Rough figures, taken from calculations and perturbed at random

monoclinic zirconia [P2$_{1}$/c, no. 14], Nb$_\text{Zr}$-Ge$_\text{Zr}$ associate by approximate HSE06 hybrid DFT => binding energy (positive if they attract) (Ge_Zr(0) + Nb_Zr(+1) → Ge_Zr–Nb_Zr(+1)) 0.24 eV
wurtzite AlN [P63mc], C on N's site next to Li on Al's site by approximate HSE06 hybrid DFT (remark: C_N–Li_Al(+5) can rearrange into a lower defect; C_N–Li_Al(+5) may not be converged; C_N–Li_Al can rearrange into a lower defect; C_N(+4) may not be converged) => binding energy (positive if they attract) (C_N(+4) + Li_Al(+1) → C_N–Li_Al(+5)) 5.38 eV
wurtzite ZnO [P63mc], Mg on Zn's site next to interstitial Zn by approximate HSE06 hybrid DFT (remark: Mg_Zn–Zn_i(+2) has rearranged away from the named sites) => binding energy (positive if they attract) (Fermi level at mid-gap) 0.15 eV
ZnSe (zinc selenide), H$_\text{i}$-Cl$_\text{Se}$ associate by approximate HSE06 hybrid DFT (remark: Cl_Se–H_i(+2) is lower with its parts further apart) => binding energy (positive if they attract) (Cl_Se(+1) + H_i(+1) → Cl_Se–H_i(+2)) -0.15 eV
HfO2 [Pca21], Sr on Hf's site next to a vacancy of O by approximate HSE06 hybrid DFT => binding energy (positive if they attract) (Sr_Hf(-2) + v_O(-2) → Sr_Hf–v_O(-4)) 0.25 eV
cubic diamond (carbon), O$_\text{C}$-B$_\text{C}$ associate by approximate HSE06 hybrid DFT => binding energy (positive if they attract) (between neutral defects) 4.82 eV
GaN (gallium nitride), N$_\text{i}$-H$_\text{i}$ associate by approximate HSE06 hybrid DFT => binding energy (positive if they attract) (H_i(+1) + N_i(+1) → H_i–N_i(+2)) -0.05 eV
c-boron nitride, O$_\text{N}$-C$_\text{B}$ associate by approximate HSE06 hybrid DFT => binding energy (positive if they attract) (between neutral defects) 2.9 eV
alpha-quartz silica, Hf$_\text{Si}$-C$_\text{O}$ associate by approximate HSE06 hybrid DFT (remark: C_O–Hf_Si(+3) has rearranged away from the named sites; C_O–Hf_Si(+3) may not be converged; the host may rearrange around C_O–Hf_Si(+3)) => binding energy (positive if they attract) (C_O(+2) + Hf_Si(0) + h⁺ → C_O–Hf_Si(+3)) 2 eV
HfSiO4 [I41/amd], B on Si's site next to Y on Hf's site by approximate HSE06 hybrid DFT => binding energy (positive if they attract) (between neutral defects) 1.83 eV
tungstenite (tungsten disulfide) [P6$_{3}$/mmc, no. 194], Vac$_\text{W}$-Mo$_\text{W}$ associate by approximate HSE06 hybrid DFT => binding energy (positive if they attract) (Mo_W(0) + v_W(-1) → Mo_W–v_W(-1)) 0.11 eV
Si (silicon), C$_\text{Si}$-Bi$_\text{Si}$ associate by approximate HSE06 hybrid DFT => binding energy (positive if they attract) (between neutral defects) 0.08 eV
sapphire (alumina), F$_\text{O}$-C$_\text{O}$ associate by approximate HSE06 hybrid DFT => binding energy (positive if they attract) (Fermi level at the conduction band's bottom) 0.85 eV
β-Ga2O3 [C2/m], Zr on Ga's site next to a vacancy of O by approximate HSE06 hybrid DFT => binding energy (positive if they attract) (between neutral defects) -0.5 eV
cubic boron arsenide [F$\bar{4}$3m, no. 216], Vac$_\text{As}$-Be$_\text{B}$ associate by approximate HSE06 hybrid DFT (remark: Be_B–v_As(-1) can rearrange into a lower defect; Be_B–v_As can rearrange into a lower defect; v_As(0) can rearrange into a lower defect) => binding energy (positive if they attract) (Be_B(-1) + v_As(0) → Be_B–v_As(-1)) 1.13 eV
beta-Si3N4 [P63/m], Mg on Si's site next to Ti on Si's site by approximate HSE06 hybrid DFT (remark: some electrons of Mg_Si–Ti_Si(-3) may be the host's own) => binding energy (positive if they attract) (Mg_Si(-2) + Ti_Si(-1) → Mg_Si–Ti_Si(-3)) -1.31 eV